Learned estimates of DFT results for known or invented materials

ML-r2SCAN run on La3Ge2 (Pmm2) finished: reflectance at 633 nm = 50 %